A fitted model's guesses for real and hypothetical materials.

ML-HSE06 gives AlGaGeSe2S4 (Cm) a predicted E_g of 1.98 eV.
ML-DD-RSH-CAM with spin-orbit coupling predicts that triclinic CaHg₃Se₂O₂ (P1) has a predicted E_g of 1.64 eV.
ML-HSE06+D3 gives N2Se2SBr (Pbca) a predicted E_g of 1.77 eV.
ML-HSE06 predicts that Ba2Sr4Pt9O24 (P63/mmc) has a predicted E_g of 2.98 eV.